Estimated by a model fitted to DFT

Formula	Symmetry	System	Functional	Remark	Result
AlN (aluminium nitride)	-	N(i)–Ni(i) pair	ML-HSE06	-	pairing energy for (N(i)-Ni(i))[1+] from N(i)[0] + Ni(i)[1+] (> 0 is attractive) 1.3 eV
sinoite (disilicon dinitride oxide)	-	Zr(Si)–Mn(i) pair	estimated HSE06	shallow levels aren't counted	acceptor ionization energy (0/1-) 5.04 eV
monoclinic InGaZnO4 (indium gallium zinc oxide)	P2/m	Ge(Zn)–Sn(Zn) pair, an ordered alloy	ML-HSE06	-	pairing energy for neutral pair from neutral constituents (> 0 is attractive) -0.26 eV
monoclinic hafnium dioxide	P2_1/c	Ni(Hf)–N(i) pair	estimated HSE06	-	pairing energy for neutral pair from neutral constituents (> 0 is attractive) 3.67 eV
4H-SiC	P63mc	Se on C's site next to vanadium (V, which isn't a vacancy) on Si's site	surrogate HSE06	shallow levels aren't counted	transition level ε(3+/2+) measured from the VBM 0.2 eV
Ge (germanium)	-	Al(Ge)–K(Ge) pair	ML-estimated HSE06	-	pairing energy for (Al(Ge)-K(Ge))[1+] from Al(Ge)[1-] + K(Ge)[1+] + h⁺ (> 0 is attractive) 1.02 eV
antiferrodistortive strontium titanium oxide	-	Sb(Sr)–Se(O) pair	ML-estimated HSE06	shallow levels aren't counted	transition level ε(5+/3+) measured from the VBM 1.15 eV
monoclinic ordered Hf0.5Zr0.5O2	Pc	C(Zr)–Ti(Hf) pair, an ordered alloy	estimated HSE06	shallow levels aren't counted	transition level ε(3-/5-) measured from the VBM 5.06 eV
h-BN	P63/mmc	Sn on B's site next to interstitial Li	ML-HSE06	shallow levels aren't counted	transition level ε(2+/0) measured down from the CBM 3.51 eV
bixbyite indium sesquioxide	-	F(i)–Li(i) pair	surrogate HSE06	shallow levels aren't counted	transition level ε(1+/0) measured from the VBM 0.55 eV
zincblende boron monoarsenide	-	interstitial manganese diffusion, q = +1	ML-r2SCAN	-	migration barrier 2.01 eV
Nb (columbium)	-	interstitial fluorine diffusion	estimated r2SCAN	-	migration barrier 0.57 eV
α-aluminium oxide	R-3c	Ga(Al)–Re(Al) pair	ML-HSE06	shallow levels aren't counted	transition level ε(1-/2-) measured from the VBM 7.11 eV
GaN (gallium mononitride)	-	pair made of a silicon substitutional on gallium and interstitial vanadium	ML-estimated HSE06	shallow levels aren't counted	transition level ε(2+/1+) measured from the VBM 2.36 eV
monoclinic ZrO2	P21/c	As on Zr's site next to Na on Zr's site	ML-predicted HSE06	shallow levels aren't counted	transition level ε(1+/0) measured from the VBM 0.41 eV
beta-Ga2O3	C2/m	Mo on Ga's site next to Re on Ga's site	ML-estimated HSE06	shallow levels aren't counted	transition level ε(4+/3+) measured down from the CBM 2.8 eV